ML-DFT (r2SCAN) gives neutral V_O in K₂ZnSnO₃ in #198 (under oxygen-rich conditions) a formation enthalpy of 4.2 eV.